Predictions of a model fitted to DFT for known or invented materials (not simulated directly)

(100) tetragonal intermetallic Gd3Hf12NbAl surface (P4/m, tetragonal) by ML-r2SCAN meta-GGA -> surface energy per unit area 1.7 J/m2
Co2S4Br (P1) by ML-r²SCAN+rVV10 -> shear modulus G 37 GPa